Surrogate-model predictions

Compound, Symmetry, System, Functional, Remark, Result
GaN, -, vacant nitrogen site complexed with a native gallium interstitial (Vac_N–Ga_i), surrogate HSE06, -, association energy for Vac_N^+ + Ga_i^2+ -> (Vac_N-Ga_i)^3+ (positive means attraction) 1.27 eV
alpha-Al2O3, -, arsenic replacing aluminum complexed with zinc replacing aluminum (As_Al–Zn_Al), ML-predicted HSE06, shallow levels aren't counted, (-/3-) defect level above the top of the valence band 6.37 eV
4H-CSi, -, lithium interstitial defect complexed with a nitrogen interstitial defect (Li_i–N_i), surrogate HSE06, -, association energy for Li_i^+ + N_i^0 -> (Li_i-N_i)^+ (positive means attraction) 0.97 eV
SeZn, -, "interstitial antimony (Sb_i) diffusion, neutral charge state", surrogate r²SCAN, -, migration barrier 0.61 eV
antiferrodistortive O3SrTi, -, tin replacing strontium complexed with zinc replacing titanium (Sn_Sr–Zn_Ti), ML-predicted HSE06, shallow levels aren't counted, (0/2-) defect level above the top of the valence band 2.72 eV
β-Ga2O3, C2/m, molybdenum replacing gallium complexed with a lithium interstitial defect (Mo_Ga–Li_i), ML-estimated HSE06, -, association energy for neutral defects (positive means attraction) 0.08 eV
HfO4Zr, Pc, "carbon replacing oxygen complexed with zinc replacing zirconium (C_O–Zn_Zr), an ordered alloy", surrogate HSE06, -, association energy for C_O^2- + Zn_Zr^2- -> (C_O-Zn_Zr)^4- (positive means attraction) -0.42 eV
baddeleyite-type HfO2, -, iron replacing hafnium complexed with sulfur replacing oxygen (Fe_Hf–S_O), ML-predicted HSE06, shallow levels aren't counted, (3+/2+) defect level above the top of the valence band 1.7 eV